compound, symmetry, system, functional, migration barrier [eV]
ScSe, Fm-3m, "interstitial selenium (Se_i) diffusion, path: the easiest", ML-r2SCAN on a learned potential's paths, 0.14
CaZn2O(BO3)2, R-3c, "interstitial calcium (Ca_i) diffusion, ion charge: 2, path: the easiest", ML-HSE06 on a learned potential's paths, 0.61
Cd3ZnO4, Cm, "Cd migration by the interstitial mechanism, charge: 2, path: the easiest", ML-HSE06 on a learned potential's paths, 0.27
TaV2C, C2/m, "C migration by the interstitial mechanism, path: the easiest", ML-r2SCAN on a learned potential's paths, 1.67